Approximate values from a learned model for materials that may not exist (not simulated directly):

Task: estimate the ML-r2SCAN+rVV10 result for SrCaO<sub>2</sub>F<sub>2</sub> (C2/c).
Answer: T<sub>D</sub> 420 K

Task: estimate the ML-r2SCAN meta-GGA result for Pt<sub>6</sub>Au<sub>5</sub>Al (Immm).
Answer: T<sub>D</sub> 195 K

Q: What does ML-r2SCAN meta-GGA give for YTiRh<sub>6</sub> (P4/mmm)?
A: The T<sub>D</sub> is 414 K.

Q: What does ML-r2SCAN meta-GGA give for HfSn<sub>2</sub> (Cmcm)?
A: The T<sub>D</sub> is 256 K.

Q: What does ML-r2SCAN meta-GGA give for Sr<sub>4</sub>MgY<sub>2</sub> (R-3m)?
A: The T<sub>D</sub> is 173 K.

Q: What does ML-r2SCAN meta-GGA give for Nd2Ta27Ti2MnS9 (P63/mmc)?
A: The T<sub>D</sub> is 326 K.

Task: estimate the ML-r2SCAN meta-GGA result for LaZnGa<sub>8</sub>Ni<sub>9</sub> (Aea2).
Answer: T<sub>D</sub> 365 K

Task: estimate the ML-r2SCAN meta-GGA result for NiB<sub>12</sub>Ge<sub>2</sub> (R-3m).
Answer: T<sub>D</sub> 878 K

Q: What does ML-r2SCAN meta-GGA give for SrNb<sub>2</sub>Ge<sub>2</sub> (P-62m)?
A: The T<sub>D</sub> is 349 K.

Task: estimate the ML-r2SCAN meta-GGA result for VNiSb<sub>2</sub> (P-6).
Answer: T<sub>D</sub> 329 K

Q: What does ML-r2SCAN meta-GGA give for Be2GeSiN4 (I-4)?
A: The T<sub>D</sub> is 992 K.

Task: estimate the ML-r2SCAN meta-GGA result for Cu2InSnS4 (I-42m).
Answer: T<sub>D</sub> 208 K

Task: estimate the ML-r2SCAN meta-GGA result for Sc<sub>2</sub>As (P4/nmm).
Answer: T<sub>D</sub> 446 K

Q: What does ML-r2SCAN meta-GGA give for La4CuGaAs2F2 (P-6m2)?
A: The T<sub>D</sub> is 286 K.

Task: estimate the ML-r2SCAN+rVV10 result for Ba<sub>2</sub>YInS<sub>5</sub> (Cmc2<sub>1</sub>).
Answer: T<sub>D</sub> 267 K

Task: estimate the ML-r2SCAN meta-GGA result for La<sub>4</sub>ZnIn (P4/mmm).
Answer: T<sub>D</sub> 191 K

Task: estimate the ML-r2SCAN meta-GGA result for Zn<sub>3</sub>Pd (Pm-3m).
Answer: T<sub>D</sub> 290 K

Q: What does ML-r2SCAN+U give for HfNb<sub>4</sub>O<sub>12</sub> (P1)?
A: The T<sub>D</sub> is 483 K.

Task: estimate the ML-r2SCAN meta-GGA result for Sr<sub>2</sub>Pt<sub>6</sub>Sn (Fm-3m).
Answer: T<sub>D</sub> 195 K

Task: estimate the ML-r2SCAN meta-GGA result for Li<sub>2</sub>CdAl (F-43m).
Answer: T<sub>D</sub> 378 K

Task: estimate the ML-r2SCAN meta-GGA result for Sr<sub>5</sub>Zn<sub>2</sub>Ga (I4/mcm).
Answer: T<sub>D</sub> 182 K

Q: What does ML-r2SCAN meta-GGA give for Hf<sub>2</sub>Zr<sub>13</sub> (P-1)?
A: The T<sub>D</sub> is 295 K.

Task: estimate the ML-r2SCAN meta-GGA result for Hf<sub>5</sub>Sn<sub>2</sub>C<sub>3</sub> (R-3m).
Answer: T<sub>D</sub> 399 K

Q: What does ML-r2SCAN+rVV10 give for C4H12ClP (P63mc)?
A: The T<sub>D</sub> is 280 K.